Task: estimate the ML-HSE06 result for a Mg-for-Al substitution in CdAlSbS (R3m) (remark: further charges may be stable).
Answer: (0/1−) CTL above the VBM 0.07 eV

Task: estimate the ML-r2SCAN with HSE06 band edges result for a missing H atom in FrH₂I₃O₉ (P1) (remark: further charges may be stable).
Answer: (0/1−) CTL above the VBM 1.24 eV

Q: What does ML-r2SCAN with HSE06 band edges give for Rh on Mg's site in Sr3Mg2Cu2As4 (P-3m1) (remark: further charges may be stable)?
A: The (0/1−) CTL above the VBM is 0.25 eV.

Task: estimate the ML-HSE06 result for Cr on Al's site in GaAl2As3 (Cc) (remark: further charges may be stable).
Answer: (0/1−) CTL above the VBM 0.95 eV